Machine-learning estimates, not calculations

| Formula | Symmetry | Case | Functional | Result |
|---|---|---|---|---|
| alpha-quartz O2Si | - | sodium in an interstitial position adjacent to arsenic substituting for silicon | ML-HSE | binding energy (positive if they attract) (As_Si(+1) + Na_i(+1) → As_Si–Na_i(+2)) -1.27 eV |
| 4H-SiC | P63mc | Mg on Si's site next to Sb on Si's site | estimated HSE | binding energy (positive if they attract) (Mg_Si(0) + Sb_Si(+1) → Mg_Si–Sb_Si(+1)) 0.12 eV |
| monoclinic HfO2 | - | hydrogen in an interstitial position adjacent to titanium substituting for hafnium | ML-predicted HSE | binding energy (positive if they attract) (Ti_Hf(-1) + H_i(+1) → Ti_Hf–H_i(0)) 0.57 eV |
| alpha-GaN | - | fluorine in an interstitial position adjacent to rhenium substituting for gallium | estimated HSE | binding energy (positive if they attract) (Fermi level at the valence band's top) 0.11 eV |
| baddeleyite (O2Zr) | - | tungsten substituting for zirconium adjacent to cadmium substituting for zirconium | surrogate HSE | binding energy (positive if they attract) (Cd_Zr(-2) + W_Zr(-1) → Cd_Zr–W_Zr(-3)) -0.18 eV |
| beta-Ga2O3 | C2/m | interstitial Cl next to interstitial H | ML-estimated HSE | binding energy (positive if they attract) (Cl_i(0) + H_i(+1) → Cl_i–H_i(+1)) 0.33 eV |
| HfO4Zr | No. 7 | tungsten substituting for hafnium adjacent to aluminum substituting for hafnium, alloy with ordered site occupancy | estimated HSE | binding energy (positive if they attract) (Al_Hf(+1) + W_Hf(+2) → Al_Hf–W_Hf(+3)) 0.12 eV |